All results below come from a machine-learned surrogate that estimates what the named method would give; none is a calculation or measurement. Some random noise has been added.

Surrogate r2SCAN separation energy per unit area (after relaxation, impurity kept on the side that minimizes the energy) for Sn(100) bonded to B-ended aluminium diboride-type ScB2(0001) with a sheet density of 1.3e15 S atoms per cm² in between (remark: not checked against measurements): 0.2 J/m².
Note on the Au(111)/Sc2O3(110) (bixbyite structure) stack with 9.5 atoms of O per square nanometre between the layers (remark: this method failed a lab check: a work of adhesion's change between two substrates): work of separation after relaxation with surrogate r2SCAN+rVV10 is about 1.5 J/m2.
For the relaxed interfacial work of separation of La(111) on rock salt-type TiN(001) with N at a coverage of 0.94 ML between them (remark: not checked against measurements), surrogate r2SCAN yields about 0.6 J/m2.
For the Cr(110)/Ta-ended TaN(10-12) (tungsten carbide structure) boundary decorated with S at a dose of 5.8e14 cm^-2 (remark: this method has passed no lab check, and failed one on pairs that react), the impurity-modified work of separation at the surrogate r2SCAN+rVV10 level of theory is about 2.6 J/m2.
Density functional theory with surrogate r2SCAN puts the relaxed work of separation (cost per unit area of detaching the film, with the impurity on the more favourable face) for the Pd(111)/Pt-ended delafossite-type PtCoO2(0001) interface after the addition of O at an areal density of 6.3 nm^-2 (remark: not checked against measurements) at 2.48 J/m2.
Entry for an overlayer of In(101) on TiSi-ended Mn5Si3-type Ti5Si3(0001) with N at 8.4 atoms per nm² at the buried interface (remark: this method has passed no lab check, and failed one on pairs that react): surrogate r2SCAN+rVV10 work of separation (relaxed, with the impurity staying on whichever surface gives the lower energy) = 0.9 J/m2.
The surrogate r2SCAN+rVV10 data give the work of separation for a film of Ca(111) on Al-ended V2AlC(0001) (211 MAX structure) with 4.3 atoms/nm² of O at the interface (remark: this method has passed no lab check, and failed one on pairs that react) as about 1.46 J/m2.
Result for an interface holding N at 11.7 atoms per nm² between Al3Sc(111) and IrO2(110) (rutile structure) (remark: this method has passed no lab check, and failed one on pairs that react), surrogate r2SCAN+rVV10 level, relaxed separation work: 4.1 J/m².
[surrogate r2SCAN+rVV10] The relaxed work of separation for V-ended cubic perovskite-type SrVO3(001) covered first with Cl at a dose of 1.4e15 cm^-2 and then with Sb(0001) (remark: this method has passed no lab check, and failed one on pairs that react) is about 1.6 J/m².
As for the Ta(110)/CaF2(111) (fluorite structure) interface with 0.88 ML of B (remark: this method failed a lab check: a work of adhesion's change between two substrates), the film-substrate work of separation (including relaxation, with the impurity remaining on the surface where it is more stable) with surrogate r2SCAN+rVV10 comes out at 0.40 J/m2.
For the Sb(0001)-on-CoSi2(110) (fluorite structure) interface carrying C at an areal density of 4.2 nm^-2 (remark: not checked against measurements), the work of adhesion (energy per area to part the interface into relaxed surfaces, leaving the impurity where the energy is lower) at the surrogate r2SCAN level of theory is about 0.74 J/m2.
